Estimates for ideal, clean interfaces

We ran ML-estimated r²SCAN+rVV10 on Cmcm NbB(111) on Pm-3m VTc(110) and found that its work of separation is 5.09 J/m². When P-62m TaN(11-20) on I41/amd Mg2NF(001) is calculated with ML-estimated r²SCAN+rVV10 (remark: this method failed a lab check: work of separation), the work of separation is 2.06 J/m². When hexagonal VB₂(10-12) on orthorhombic GeSe(100) is calculated with ML-estimated r²SCAN+rVV10 (remark: this method failed a lab check: work of separation), the work of separation is 2.02 J/m². When B2 HoRh(111) on 413 MAX phase AlTi₄N₃(0001) is calculated with ML-estimated r²SCAN+rVV10, the work of separation is 4.04 J/m². When tetragonal MoSi₂(001) on tetragonal Hf₂Si(101) is calculated with ML-estimated r²SCAN+rVV10, the work of separation is 3.78 J/m². We ran ML-estimated r²SCAN+rVV10 on cubic LuPd(100) on trigonal Sc₂C(01-11) and found that its work of separation is 2.41 J/m². We ran ML-estimated r²SCAN+rVV10 on orthorhombic Y₃Ge₄(001) on orthorhombic Pd₂B(101) and found that its work of separation is 2.56 J/m². We ran ML-estimated r²SCAN+rVV10 on cubic GaAs(110) on cubic K₂O(111) and found that its work of separation is 0.33 J/m². We ran ML-estimated r²SCAN+rVV10 on fcc Rh(111) on hexagonal Ti₂GaC(0001) and found that its work of separation is 6.06 J/m². When P-31m Ta2N(10-10) on P63/mmc Pm(0001) is calculated with ML-estimated r²SCAN+rVV10, the work of separation is 2.97 J/m². When orthorhombic CaTi₂O₄(001) on cubic CeO₂(110) is calculated with ML-estimated r²SCAN+rVV10 (remark: this method failed a lab check: work of separation), the work of separation is 2.1 J/m². We ran ML-estimated r²SCAN+rVV10 on Fm-3m Rh2P(111) on C2/m TaAs2(20-1) and found that its work of separation is 2.25 J/m². When hexagonal La(0001) on fcc Ag(100) is calculated with ML-estimated r²SCAN+rVV10, the work of separation is 2.13 J/m². When hexagonal Ho(10-10) on orthorhombic FeP₂(001) is calculated with ML-estimated r²SCAN+rVV10 (remark: this method failed a lab check: work of separation), the work of separation is 3.76 J/m². We ran ML-estimated r²SCAN+rVV10 on C40 NbGe₂(0001) on hexagonal BaNiO₃(10-10) (remark: this method failed a lab check: work of separation) and found that its work of separation is 0.85 J/m². When AlB2-type YbSi₂(10-11) on half-Heusler YNiSb(110) is calculated with ML-estimated r²SCAN+rVV10 (remark: this method failed a lab check: work of separation), the work of separation is 1.78 J/m². We ran ML-estimated r²SCAN+rVV10 on Fm-3m InTe(111) on Pm-3m ZrIr3(111) and found that its work of separation is 2.48 J/m². We ran ML-estimated r²SCAN+rVV10 on P63/mmc YCuO2(11-22) on I-4 ZnGa2Te4(100) and found that its work of separation is 1 J/m². When orthorhombic YGe(111) on WC-type MoP(10-10) is calculated with ML-estimated r²SCAN+rVV10, the work of separation is 2.13 J/m². We ran ML-estimated r²SCAN+rVV10 on Ir(001) on IrSi(011) (MnP structure) (remark: this method has passed no lab check, and failed one on pairs that react) and found that its work of separation is 4.48 J/m². When cubic CoAl(111) on fcc Co(111) is calculated with ML-estimated r²SCAN+rVV10, the work of separation is 4.11 J/m². When Fe(110)/δ-MoN-type MoN(0001) is calculated with ML-estimated r²SCAN+rVV10 (remark: this method has passed no lab check, and failed one on pairs that react), the work of separation is 4.05 J/m². When Pm-3n Nb3Te(111) on Fm-3m PbS(111) is calculated with ML-estimated r²SCAN+rVV10 (remark: this method failed a lab check: work of separation), the work of separation is 2.33 J/m². We ran ML-estimated r²SCAN+rVV10 on cubic YH₂(111) on bcc Cs(110) and found that its work of separation is 0.36 J/m². When P-3m1 Ni2In3(01-11) on Im-3m K(110) is calculated with ML-estimated r²SCAN+rVV10, the work of separation is 1 J/m². We ran ML-estimated r²SCAN+rVV10 on WC-type ZrTe(11-20) on trigonal MgBr₂(0001) (remark: this method failed a lab check: work of separation) and found that its work of separation is 0.24 J/m². We ran ML-estimated r²SCAN+rVV10 on Fddd TiGe2(111) on Pnma TiSi(210) and found that its work of separation is 2.49 J/m². When Pm-3m FeNi3(100) on R-3c IrF3(10-14) is calculated with ML-estimated r²SCAN+rVV10 (remark: this method failed a lab check: work of separation), the work of separation is 3.24 J/m². When P4/mmm CuAu(001) on Im-3m W(100) is calculated with ML-estimated r²SCAN+rVV10, the work of separation is 4.52 J/m². We ran ML-estimated r²SCAN+rVV10 on cubic InAs(110) on chalcopyrite AgAlTe₂(110) and found that its work of separation is 1.08 J/m². We ran ML-estimated r²SCAN+rVV10 on hexagonal Zn(0001) on tetragonal TiAl₃(001) and found that its work of separation is 2.55 J/m². We ran ML-estimated r²SCAN+rVV10 on tetragonal Nb₃B₂(110) on monoclinic Lu₂SiO₅(20-1) (remark: this method failed a lab check: work of separation) and found that its work of separation is 1.78 J/m².